Learned estimates of DFT results for known or invented materials (not simulated directly).

Pm-3m LaSn3(111) on F-43m BN(111)B | ML-r2SCAN+rVV10 (remark: this method failed a lab check) | ideal work of separation (W_sep) 1.77 J m-2
a-HfO2 with a Nb3Mo overlayer, interfacial oxygen 7 nm⁻² | ML-r2SCAN (remark: a learned potential made the glass; this method failed a lab check) | effective gate work function φm,eff 4.19 eV
HfRu (110)/BeS (110) | ML-r2SCAN+rVV10 (remark: this method failed a lab check) | ideal work of separation (W_sep) 1.80 J m-2
thorium zirconium oxide (ThZrO4) [P21], (110)-oriented surface, from the bulk band edges | ML-HSE06 | VBM depth below vacuum 6.49 eV
CaVAs [P-42m] | ML-PBEsol | electrical resistivity at 300 K 55 μΩ cm
Ge–Sb–Se–S glass (13 at.% Ge, 10 at.% Sb, 11 at.% Se and 66 at.% S) | ML-r2SCAN (remark: a learned potential made the glass) | static dielectric constant 8.2
Cs4Cd3Te3S3O3 [P1] | ML-r2SCAN+rVV10 | predicted band gap 1.84 eV
Nb (110)/SrO-terminated SrTiO3 (001) stack | ML-r2SCAN+rVV10 with HSE06 band edges | n-type Schottky barrier -0.01 eV
intermetallic Ir5Y7(11-3) surface [C2/m] | ML-RPBE | Ead of O using RPBE -2.15 eV
Zn0.4375Cd0.5625Se/Zn0.375Cd0.25Mg0.375Se0.875Te0.125 on InP(001) | ML-HSE06+SOC (remark: this method failed a lab check) | conduction-band offset (Zn0.375Cd0.25Mg0.375Se0.875Te0.125 minus Zn0.4375Cd0.5625Se) 0.44 eV
RuAl (110)/corundum-type In2O3 (0001) stack | ML-r2SCAN+rVV10 with HSE06 band edges | n-type Schottky barrier -0.53 eV
amorphous Si65Ti35 oxynitride with 37% N | an ML model of a learned potential | ρ 3.11 g cm⁻³
praseodymium nickel boride (PrNiB) [Pnma] | ML-r2SCAN | electrical resistivity at 300 K 97 μΩ cm
amorphous Ge46Ba30Al24 oxynitride with 34% N | ML-r2SCAN+rVV10 (remark: a learned potential made the glass) | E_form -1.96 eV per atom
intermetallic Ba3Ag2Zn(201) surface [Pnma] | ML-r2SCAN | surface formation energy 0.43 J m-2
intermetallic La4GaSnPt [Cmcm] | ML-r2SCAN+rVV10 | plasma frequency 2.02 eV